tetragonal MoPtGeO6 in P4_2nm by ML-r2SCAN (remark: without LO-TO splitting) -> highest-frequency Γ mode without LO–TO splitting 801 cm-1
junction between Bi0.5La0.5ScO3 and Ba0.5Pb0.5Hf0.75Ti0.25O3, (001) orientation, at the in-plane lattice constant of KTaO3 by an ML model of a dielectric-dependent hybrid+SOC (remark: this method failed a lab check) -> ΔE_c (Ba0.5Pb0.5Hf0.75Ti0.25O3 relative to La0.5Bi0.5ScO3) -0.5 eV
tetragonal Mo2CaSrO8 in I-4m2 by ML-r2SCAN -> predicted band-gap energy 4.2 eV
trigonal ScMgNaF6 in P-31c, tellurium dopant on a fluorine site, at the allowed chemical potentials that minimize its formation energy by ML-r2SCAN with HSE06 band edges (remark: further charges may be stable) -> E_form (E_F at midgap) 2.9 eV
Rh(001) on Sc2O3(110) (bixbyite structure) by ML-r2SCAN+rVV10 with HSE06 band edges -> Schottky barrier height for electrons 2.6 eV
PbBi2S4 (001) with a LaZn (110) overlayer by ML-r2SCAN+rVV10 with HSE06 band edges (remark: this method failed a lab check) -> Schottky barrier height for electrons -0.4 eV
monoclinic Bi2Ta in Pm by ML-HSE06 -> predicted band-gap energy 0.0 eV
a-Nb0.7Er0.3O2.2/Ge insulator-semiconductor interface by ML-r2SCAN with hybrid band edges (remark: a learned potential made the glass; this method failed a lab check; 4f levels left out) -> ΔE_c (Nb0.7Er0.3O2.2 relative to Ge) 1.4 eV
orthorhombic Eu2LiNaS4O16 in P2_12_12_1, (011) face, from the bulk band edges by ML-HSE06 -> valence band maximum below the vacuum level 9.2 eV
monoclinic CeRb2O3 in C2/m by ML-PBE0 -> static k value 16
junction between GaSb0.5P0.5 and InP, (001) orientation, at the in-plane lattice constant of In0.3125Al0.6875P by ML-HSE06+SOC (remark: this method failed a lab check) -> ΔE_v (GaP0.5Sb0.5 relative to InP) 0.7 eV
KSiAsS2O2 in C2/c by ML-r2SCAN -> ΔH_f -1.5 eV atom⁻¹
film of Rb2O (111) on InSe (0001) (P6_3/mmc) by ML-r2SCAN+rVV10 with HSE06 band edges -> ΔE_v (Rb2O relative to InSe) 0.7 eV
monoclinic Bi2Se3O10 in C2/c, lead dopant on a bismuth site by an ML model of the study of a defect (r2SCAN, against HSE06's band edges) (remark: further charges may be stable) -> ΔH_f of the defect at E_F = E_VBM + E_g/2 in its most favorable growth limit 0.1 eV
cubic Ga19Cu7Li4 in I-43m by ML-r2SCAN+rVV10 -> compression modulus 84 GPa
orthorhombic RhY3 in Pnma, (001) face by ML-r2SCAN -> E_surf 1.1 J m⁻²
rhombohedral antimony sesquioxide in R-3, (01-12) face, from the bulk band edges by ML-HSE06 -> valence band maximum below the vacuum level 5.7 eV
Cd (0001)–C-ended W2C (110) (ζ-Fe2N structure) interface by ML-r2SCAN+rVV10 (remark: this method failed a lab check) -> interfacial cleavage energy 1.5 J m⁻²
rhombohedral Mn2CoAc in R-3m, (10-17) face by ML-PBEsol -> WF 3.0 eV
hexagonal nickel bismuthide in P6_3/mmc by ML-r2SCAN+rVV10 -> compression modulus 109 GPa
Im-3m Fe(100) on P4/nmm SnO(001) by ML-r2SCAN+rVV10 (remark: this method failed a lab check) -> work of separation (WoS) 1.3 J m⁻²
monoclinic InSbSe in Pm, bismuth dopant on a selenium site, at the allowed chemical potentials that minimize its formation energy by ML-r2SCAN+rVV10 with HSE06 band edges (remark: further charges may be stable) -> E_form (E_F at midgap) 0.8 eV
PrZnAl3 in I-4m2, (100) surface by ML-r2SCAN -> WF 4.0 eV
MnSnO4 in Cmmm by ML-r2SCAN -> compression modulus 224 GPa
film of AlSb (110) on PbBr2 (001) by ML-r2SCAN+rVV10 with HSE06 band edges -> ΔE_v (AlSb relative to PbBr2) 2.4 eV
amorphous As57Al43 oxynitride with 27% N by ML-r2SCAN (remark: a learned potential made the glass) -> energy of formation per atom -1.9 eV atom⁻¹
Au3Cu on diamond(111) by ML-r2SCAN -> interfacial energy γ 4.0 J m⁻²
Al0.52La0.23Ta0.16Si0.09Ox glass by ML-r2SCAN (remark: a learned potential made the glass) -> energy of formation per atom -3.3 eV atom⁻¹
monoclinic Sr5Mn5Ga4Ge6Rh3W2 in C2/m by ML-r2SCAN -> ΔH_f -0.4 eV atom⁻¹
Rb2Ga5Sn3 in Ibam, (101) surface by ML-r2SCAN -> E_surf 0.4 J m⁻²
monoclinic LaBiNa2Se4 in P2/c by ML-r2SCAN -> compression modulus 37 GPa
cubic zirconium(IV) carbide in Fm-3m by ML-r2SCAN -> average linear thermal expansivity at T = 300 K 6 ppm/K